Estimates for ideal, clean interfaces

| Formula | Theory | Remark | Work of separation [J/m²] |
|---|---|---|---|
| trigonal Ta2C(0001)/cubic NbC(100) stack | ML-estimated r²SCAN+rVV10 | - | 4.28 |
| cubic YAg(111)/hexagonal TaB2(0001) stack | ML-estimated r²SCAN+rVV10 | - | 3.28 |
| Fd-3m LaRh2(111) on Fm-3m CoSi2(110) | ML-estimated r²SCAN+rVV10 | - | 3.11 |
| hexagonal Sc5Ge3(0001)/tetragonal ZnF2(100) stack | ML-estimated r²SCAN+rVV10 | this method failed a lab check: work of separation | 1.76 |